Surrogate-model predictions

| Formula | Functional | Remark | Work of separation [J/m²] |
|---|---|---|---|
| fcc Ni(110) covered by hexagonal MoC(11-20) | ML-predicted r2SCAN+rVV10 | - | 3.85 |
| tetragonal AgGaS2(101) covered by Heusler Co2FeSi(110) | ML-predicted r2SCAN+rVV10 | this method failed a lab check: work of separation | 1.71 |
| NaTl-type LiGa(110) covered by hexagonal MoC(10-10) | ML-predicted r2SCAN+rVV10 | - | 2.72 |
| Immm Ti3B4(001) on Fm-3m KBr(110) | ML-predicted r2SCAN+rVV10 | this method failed a lab check: work of separation | 0.47 |
| R32 Ni3Se2(11-20) on P-4m2 InGaAs2(112) [zincblende (110)] | ML-predicted r2SCAN+rVV10 | this method failed a lab check: work of separation | 2.09 |
| bcc Li(111) covered by orthorhombic TiGe2(010) | ML-predicted r2SCAN+rVV10 | - | 1.89 |
| Sr(111) on PtSi(011) (MnP structure) | ML-predicted r2SCAN+rVV10 | this method has passed no lab check, and failed one on pairs that react | 2.4 |
| R-3m CdCN2(01-12) on P42/nmc HfO2(100) | ML-predicted r2SCAN+rVV10 | - | 1.74 |
| orthorhombic Pd7Se4(010) covered by C15 NdPt2(100) | ML-predicted r2SCAN+rVV10 | - | 2.92 |
| orthorhombic CaCl2(010) covered by tetragonal ThOS(001) | ML-predicted r2SCAN+rVV10 | - | 0.69 |
| hexagonal HfB2(10-11) covered by tetragonal TaP(103) | ML-predicted r2SCAN+rVV10 | - | 2.83 |
| orthorhombic BaZnOS(110) covered by bcc W(110) | ML-predicted r2SCAN+rVV10 | this method failed a lab check: work of separation | 1.99 |